Estimates for ideal, clean interfaces

| Crystal | Functional | Remark | Interfacial work of separation [J m⁻²] |
|---|---|---|---|
| Cmcm ZrGe2(021) on F-43m CuI(110) | estimated r²SCAN+rVV10 | this method failed a lab check: work of separation | 0.8 |